# Values estimated by a neural network for possibly hypothetical materials

Sm$_3$CoGaS$_7$ [P6$_3$, hexagonal] by ML-r2SCAN meta-GGA (remark: 4f levels left out) -> estimated least direct gap slope with log volume 2.2 eV
La3Bi5O12 [C2/m] by ML-r2SCAN meta-GGA -> estimated least direct gap slope with log volume 1.6 eV